# A fitted model's guesses for real and hypothetical materials

a-Ga$_{0.6}$Hf$_{0.4}$O$_{1.7}$–InGaAs$_{2}$ interface; ML-r2SCAN with hybrid band edges (remark: a learned potential made the glass; this method failed a lab check); conduction band discontinuity (Ga$_{0.6}$Hf$_{0.4}$O$_{1.7}$ relative to InGaAs$_{2}$): 1.73 eV
amorphous Ge0.8Ga0.2O1.9 on monolayer MoSe2; ML-r2SCAN with hybrid band edges (remark: a learned potential made the glass; this method failed a lab check); conduction band discontinuity (Ge$_{0.8}$Ga$_{0.2}$O$_{1.9}$ relative to MoSe$_{2}$): 0.03 eV
a-Pr$_{0.9}$Zn$_{0.1}$O$_{1.45}$–GaN interface; ML-r2SCAN with hybrid band edges (remark: a learned potential made the glass; this method failed a lab check; 4f levels left out); conduction band discontinuity (Pr$_{0.9}$Zn$_{0.1}$O$_{1.45}$ relative to GaN): 1.32 eV
a-Zr$_{2}$Ta$_{2}$O$_{9}$–GaN interface; ML-r2SCAN with hybrid band edges (remark: a learned potential made the glass; this method failed a lab check); conduction band discontinuity (Zr$_{2}$Ta$_{2}$O$_{9}$ relative to GaN): 1.32 eV
a-Si$_{0.9}$B$_{0.1}$O$_{1.95}$–4H-SiC interface; ML-r2SCAN with hybrid band edges (remark: a learned potential made the glass; this method failed a lab check); conduction band discontinuity (Si$_{0.9}$B$_{0.1}$O$_{1.95}$ relative to 4H-SiC): 3.19 eV
a-TbO$_{1.29}$N$_{0.14}$–1L-MoS$_{2}$ interface; ML-r2SCAN with hybrid band edges (remark: a learned potential made the glass; this method failed a lab check; 4f levels left out); conduction band discontinuity (Tb$_{1}$O$_{1.29}$N$_{0.14}$ relative to MoS$_{2}$): 2.97 eV
a-Hf$_{0.8}$Y$_{0.2}$O$_{1.9}$–GaN interface; ML-r2SCAN with hybrid band edges (remark: a learned potential made the glass; this method failed a lab check); conduction band discontinuity (Hf$_{0.8}$Y$_{0.2}$O$_{1.9}$ relative to GaN): 1.81 eV
a-Pr$_{0.9}$Al$_{0.1}$O$_{1.5}$–1L-MoS$_{2}$ interface; ML-r2SCAN with hybrid band edges (remark: a learned potential made the glass; this method failed a lab check; 4f levels left out); conduction band discontinuity (Pr$_{0.9}$Al$_{0.1}$O$_{1.5}$ relative to MoS$_{2}$): 3.58 eV